Rough figures, taken from calculations and perturbed at random.

The approximate r2SCAN meta-GGA result for the max. ETS over solute jumps of vacancy-mediated silicon diffusion on the indium sublattice in bixbyite In2O3 (doubly negative) is about 2.06 eV.
For vacancy-mediated chlorine diffusion on the selenium sublattice in bulk 2H-WSe2 (singly positive), approximate HSE06 hybrid DFT gives the max. ETS over solute jumps as 2.87 eV.
For vacancy-mediated selenium diffusion on the tellurium sublattice in zinc-blende ZnTe (net charge 0), the max. ETS over solute jumps at the approximate r2SCAN meta-GGA level of theory is 1.59 eV.
Note on vacancy-mediated tin diffusion on the gallium sublattice in zinc-blende GaAs (doubly negative): max. ETS over solute jumps with approximate r2SCAN meta-GGA is 1.8 eV.
Approximate r2SCAN meta-GGA puts the max. ETS over solute jumps for F migration by the vacancy mechanism in MgO (Fm-3m, rock-salt, on O's site, paired with a vacancy of O, charge +1) (remark: At the highest saddle the closed shell isn't the lowest electronic state) at 3.13 eV.
If approximate HSE06 hybrid DFT is used for vacancy-mediated carbon diffusion on the oxygen sublattice in hexagonal La2O3 (net charge 0), the resulting max. ETS over solute jumps is 1.26 eV.
Going by approximate HSE06 hybrid DFT, the max. ETS over solute jumps for vacancy-mediated fluorine diffusion on the oxygen sublattice in θ-Al2O3 (triply positive) (remark: The guest and the vacancy have formal charges of one sign, so they may repel, and be kept together only by the definition) should be about 1.52 eV.
What does approximate r2SCAN meta-GGA give for the max. ETS over solute jumps of vacancy-mediated palladium diffusion on the gold sublattice in fcc Au? 0.75 eV.
At the approximate r2SCAN meta-GGA level, the max. ETS over solute jumps for vacancy-mediated nitrogen diffusion on the silicon sublattice in 4H-SiC (singly positive) (remark: In r2SCAN a form with the empty site further from the guest, or the host further rearranged, lies up to 0.9 eV below the lowest compact form; In r2SCAN the search met a form with two or more host atoms on other elements' sites, 7.3 eV under the path's top; The program warned of excitonic_instability at the lowest form or on the highest hop, so an electronic state may not be the lowest; At the highest saddle the closed shell isn't the lowest electronic state) is 5.96 eV.
Approximate HSE06 hybrid DFT | Y migration by the vacancy mechanism in Al2O3 (R-3c, corundum, on Al's site, paired with a vacancy of Al, charge -3) | max. ETS over solute jumps | about 2.01 eV
We report the approximate r2SCAN meta-GGA max. ETS over solute jumps for Ti migration by the vacancy mechanism in Ni (Fm-3m, fcc, on Ni's site, paired with a vacancy of Ni) as 1.07 eV.
Approximate r2SCAN meta-GGA predicts the max. ETS over solute jumps for vacancy-mediated tellurium diffusion on the arsenic sublattice in zinc-blende AlAs (net charge 0) to be 2.14 eV.
